| formula | space group | functional | minimum principal-axis bare plasma energy ħω_p,min [eV] |
|---|---|---|---|
| Zr2NbN2 | C2/c | ML-r2SCAN | 3.1 |
| Eu3TaSi2P3 | Cmcm | ML-r2SCAN | 1.0 |
| LaAg6Zn12 | R-3m | ML-r2SCAN | 4.1 |
| MnNb2Te4S2 | Pnma | ML-r²SCAN+rVV10 | 0.6 |
| Al9MgSc2 | P4/mmm | ML-r2SCAN | 5.3 |
| Mg3Nb3Si2Pd | Cmcm | ML-r2SCAN | 1.9 |
| Au7Sr4 | P2/m | ML-r²SCAN+rVV10 | 3.2 |
| InPd3Hf8 | P4/mmm | ML-r2SCAN | 2.8 |
| ThSc2Mn5Si4Sn2 | P-3 | ML-r2SCAN | 1.7 |
| Mn2MgY2 | Immm | ML-r2SCAN | 1.9 |
| Al4Ir3Zr | P4/mmm | ML-r2SCAN | 4.6 |
| AlYCa | P3m1 | ML-r2SCAN | 1.4 |
| Mg2LaBa | P2_1/m | ML-r2SCAN | 1.8 |
| Ti2Cu2Mo3Pt5Rh3 | Pmm2 | ML-r2SCAN | 2.3 |
| InPt2BaGe | I4mm | ML-r2SCAN | 3.9 |
| ScY2CaO | P4/mmm | ML-r2SCAN | 2.4 |
| CsCoSiSnGe2Pt2 | Fmmm | ML-r2SCAN | 1.2 |
| V6CTe | R-3m | ML-r2SCAN | 2.6 |
| Au5MgBaSi2 | P-1 | ML-r2SCAN | 3.3 |
| Zn2Ti | P6/mmm | ML-r2SCAN | 3.2 |
| SnNi5C2 | Immm | ML-r2SCAN | 3.0 |
| Ta2WB4 | Imm2 | ML-r2SCAN | 5.3 |
| Mn4Au3V | Pmmm | ML-r2SCAN | 3.6 |
| Co4TaZr5 | P4/mmm | ML-r2SCAN | 2.6 |
| Zn11NiLa | C2/m | ML-r2SCAN | 4.2 |
| Sr2La6AlV2Pt4 | Pm | ML-r2SCAN | 1.4 |
| CaLu2ZrZn3Ge2 | C2 | ML-r2SCAN | 2.0 |
| Zn2Ru3Y | P6/mmm | ML-r2SCAN | 3.8 |
| Ni3Al16Zr12Sr | P2_1/m | ML-r2SCAN | 1.4 |
| Ba2CoAu4Ge3 | P-4m2 | ML-r2SCAN | 2.4 |
| Co2GdB2N | I4/mmm | ML-r2SCAN | 2.9 |
| HgPb4 | R-3m | ML-r2SCAN | 7.5 |